orthorhombic CdAg2GeSe2S2 (space group Fmm2), Ag vacancy defect, at the defect's most favorable μ limit
functional: ML-r²SCAN with HSE06 band edges
remark: further charges may be stable
formation energy with the Fermi level at midgap: 0.26 eV

In0.5625Ga0.4375As0.875P0.125–In0.25Al0.75As0.5Sb0.5 heterointerface, (001) orientation, at the in-plane lattice constant of In0.125Ga0.875As
functional: ML-HSE06 + spin-orbit coupling
remark: this method failed a lab check
conduction band step from In0.5625Ga0.4375As0.875P0.125 to In0.25Al0.75As0.5Sb0.5: 0.57 eV

orthorhombic Sr2BAlO5 (space group Ima2), temperature: 300 K
functional: ML-r2SCAN
lattice thermal conductivity κ_l in the absence of isotopic disorder: 3.13 W m⁻¹ K⁻¹

orthorhombic ScYS3 (space group Pnma), (121) face
functional: ML-RPBE
RPBE E_ad(OH): 0.11 eV